crystal & symmetry & case & theory & result \\
\hline
CsCdBr$_{3}$ & Pm$\bar{3}$m & - & ML-r2SCAN+rVV10 & hole mass 0.92 m_e \\
Be$_{2}$(NH$_{3}$)Al$_{2}$N$_{2}$F$_{4}$ & P3 & carriers: holes & ML-HSE06 with spin-orbit coupling where it matters, averaged at 300 K, over all directions & mean hole mass in HSE06 1.21 mₑ \\
Lu$_{2}$O$_{2}$(CO$_{3}$) & C2/c & - & ML-r²SCAN & hole mass 3.03 m_e \\
YSc$_{2}$N$_{3}$ & C2/m & - & ML-r²SCAN & hole mass 0.51 m_e \\
Sc(IO$_{3}$)$_{3}$ & R$\bar{3}$ & - & ML-r2SCAN+rVV10 & hole mass 6.1 m_e \\
CsSi$_{3}$P$_{2}$ & Cmc2$_{1}$ & - & ML-r2SCAN+rVV10 & hole mass 0.97 m_e \\
C$_{18}$H$_{6}$S$_{3}$ & P2$_{1}$ & - & ML-r2SCAN+rVV10 & hole mass 4.0 m_e \\
Fe$_{2}$O(NO$_{3}$)$_{4}$ & Fdd2 & - & ML-r2SCAN+U & hole mass 17.5 m_e \\
Rb$_{2}$ZnSiO$_{4}$ & Pca2$_{1}$ & - & an ML model of a calculation of effective masses (r2SCAN on HSE06's structure, without spin-orbit coupling) & mean hole mass 8.2 mₑ \\
Ni$_{2}$MnGeO$_{6}$ & R3 & - & ML-r2SCAN+U & hole mass 4.2 m_e \\
C$_{6}$H$_{6}$RbN$_{3}$Te$_{4}$ & P2$_{1}$/c & - & ML-r2SCAN+rVV10 & hole mass 1.23 m_e \\
Cu2BeSiTeS3 & Pc & carriers: holes & ML-HSE06 with spin-orbit coupling where it matters, averaged at 300 K, over all directions & mean hole mass in HSE06 0.72 mₑ \\
Tl$_{3}$As$_{2}$Br$_{9}$ & Cm & - & ML-r2SCAN+rVV10 & hole mass 1.06 m_e \\
H$_{10}$Pb$_{2}$C$_{11}$SO & P2$_{1}$ & - & ML-r2SCAN+rVV10 & hole mass 1.90 m_e \\
GdGeSbO$_{6}$ & P4$_{2}$nm & - & ML-r²SCAN & hole mass 1.98 m_e \\
LiPrTeBr2 & Pnma & - & ML-r2SCAN+rVV10, without spin-orbit coupling, averaged at 300 K, over all directions & mean hole mass 0.89 mₑ \\